Machine-learning estimates, not calculations

| crystal | space group | case | method | remark | result |
|---|---|---|---|---|---|
| α-quartz SiO2 | - | nearest-neighbor pair of a Nb_Si substitution and C at a Si site | surrogate HSE06 | shallow levels aren't counted | ε(-1/-2) referenced to the valence band edge 7.66 eV |
| ZrSiO4 | I41/amd | interstitial F next to interstitial vanadium | ML-hybrid DFT (HSE06) | shallow levels aren't counted | transition level ε(+/0) measured from the VBM 4.13 eV |